Surrogate-model predictions

At the ML-r²SCAN+rVV10 level, Sn(100) on a corundum-type In2O3(0001) substrate (remark: this method failed a lab check: a work of adhesion's change between two substrates) shows a work of separation of 1.4 J/m².
At the ML-r²SCAN+rVV10 level, Immm Nb3B4(001) on P63/mmc PtSb(10-10) shows a work of separation of 3 J/m².
At the ML-r²SCAN+rVV10 level, Pnma HfSi(210) on R-3m Bi(01-12) shows a work of separation of 1.3 J/m².
According to ML-r²SCAN+rVV10, a film of CuAl2(101) [I4/mcm] on KLaO2(10-14) [R-3m] (remark: this method failed a lab check: work of separation) has a work of separation of 0.9 J/m².
At the ML-r²SCAN+rVV10 level, a film of LaSn3(110) [Pm-3m] on TiRe(110) [Pm-3m] shows a work of separation of 3 J/m².
According to ML-r²SCAN+rVV10, a film of Bi4Se3(0001) [R-3m] on ThNi2(0001) [P6/mmm] has a work of separation of 2.5 J/m².
At the ML-r²SCAN+rVV10 level, P42/mnm MoO2(001) on C2/c BiVO4(010) (remark: this method failed a lab check: work of separation) shows a work of separation of 2.2 J/m².
At the ML-r²SCAN+rVV10 level, a film of HfSi2(001) [Cmcm] on Sb(0001) [R-3m] shows a work of separation of 0.8 J/m².
According to ML-r²SCAN+rVV10, Im-3m Fe(100) on Fm-3m SnF3(100) (remark: this method failed a lab check: work of separation) has a work of separation of 1 J/m².
At the ML-r²SCAN+rVV10 level, P63/mmc PtSn(10-11) on F-43m CuI(100) (remark: this method failed a lab check: work of separation) shows a work of separation of 1.1 J/m².
At the ML-r²SCAN+rVV10 level, I4/mmm TiGa3(112) on Pnna GeAsSe(001) (remark: this method failed a lab check: work of separation) shows a work of separation of 0.8 J/m².
According to ML-r²SCAN+rVV10, a film of Rb2SnCl6(111) [Fm-3m] on Li2Te(111) [Fm-3m] has a work of separation of 0.3 J/m².
According to ML-r²SCAN+rVV10, a film of PtAl(110) [P2_13] on SiO2(01-11) [P3_221] (remark: this method failed a lab check: work of separation) has a work of separation of 1.9 J/m².
According to ML-r²SCAN+rVV10, Fddd TiSi2(010) on P-3m1 HfS2(0001) (remark: this method failed a lab check: work of separation) has a work of separation of 0.5 J/m².
According to ML-r²SCAN+rVV10, a film of V3S(101) [I-42m] on Ta3AlC2(0001) [P6_3/mmc] has a work of separation of 4.3 J/m².
According to ML-r²SCAN+rVV10, a film of YPd3(110) [Pm-3m] on Bi(0001) [R-3m] has a work of separation of 1.8 J/m².
At the ML-r²SCAN+rVV10 level, a film of ZnP2(001) [P4_32_12] on Sr2SnS4(010) [Ama2] shows a work of separation of 0.6 J/m².
At the ML-r²SCAN+rVV10 level, a film of Bi(01-12) [R-3m] on CoSi2(110) [Fm-3m] shows a work of separation of 1.4 J/m².
At the ML-r²SCAN+rVV10 level, a film of CoAl(110) [Pm-3m] on Ru5Si3(100) [Pbam] shows a work of separation of 4.2 J/m².
According to ML-r²SCAN+rVV10, Pd(111) on a Ta2O5(111) substrate (remark: this method failed a lab check: a work of adhesion's change between two substrates) has a work of separation of 1.1 J/m².
According to ML-r²SCAN+rVV10, a film of LaCu2(0001) [P6/mmm] on SrMg2Sb2(10-11) [P-3m1] (remark: this method failed a lab check: work of separation) has a work of separation of 1.3 J/m².
At the ML-r²SCAN+rVV10 level, P63/mmc Tm(10-11) on Pnnm RuAs2(001) (remark: this method failed a lab check: work of separation) shows a work of separation of 3.8 J/m².
At the ML-r²SCAN+rVV10 level, a film of NaCl(110) [Fm-3m] on KTaO3(110) [Pm-3m] shows a work of separation of 0.9 J/m².
At the ML-r²SCAN+rVV10 level, a film of HfRu(110) [Pm-3m] on Pd7Se2(001) [P2_1/c] shows a work of separation of 3.8 J/m².
At the ML-r²SCAN+rVV10 level, a film of Sr2Si(001) [Pnma] on GaN(10-10) [P6_3mc] shows a work of separation of 1.5 J/m².
At the ML-r²SCAN+rVV10 level, Pnma Sr2Ge(100) on P63mc GaN(10-10) shows a work of separation of 1.6 J/m².
At the ML-r²SCAN+rVV10 level, a film of LuIr2(110) [Fd-3m] on PdSb2(110) [Pa-3] shows a work of separation of 3.4 J/m².
At the ML-r²SCAN+rVV10 level, a film of Gd2BiO2(001) [I4/mmm] on TbHg(111) [Pm-3m] shows a work of separation of 2.4 J/m².
At the ML-r²SCAN+rVV10 level, a film of MnBi(10-10) [P6_3/mmc] on Ca3SiO(110) [Pnma] (remark: this method failed a lab check: work of separation) shows a work of separation of 1.1 J/m².
At the ML-r²SCAN+rVV10 level, a film of MoS2(0001) [R3m] on Mg2PN3(100) [Cmc2_1] shows a work of separation of 0.5 J/m².
According to ML-r²SCAN+rVV10, Fm-3m VN(100) on Pm-3m CsAu(100) (remark: this method failed a lab check: work of separation) has a work of separation of 0.7 J/m².
At the ML-r²SCAN+rVV10 level, Au(111) on a polar orthorhombic hafnia-type HfO2(110) substrate (remark: this method failed a lab check: a work of adhesion's change between two substrates) shows a work of separation of 1 J/m².